crystal & method & remark & density [g/cm3] \\
\hline
melt-quenched amorphous In0.05Ge0.42Te0.2Se0.33 & ML-r2SCAN+rVV10 & a learned potential made the glass & 5.14 \\
amorphous Ge15Se73Te12 & ML-r2SCAN+rVV10 & a learned potential made the glass & 4.42 \\